Formula & Symmetry & System & Theory & Remark & Result \\
\hline
CdO$_{3}$Ti & R3c & substitutional Tb impurity at the Cd site & ML-r2SCAN with HSE06 band edges & further charges may be stable; 4f levels left out & transition level above valence band (+1/0) 3.65 eV \\
ordered SnSe$_{0.5}$S$_{1.5}$ & C2/m & - & ML-r2SCAN and r2SCAN+rVV10 & - & electronic permittivity 7.18 \\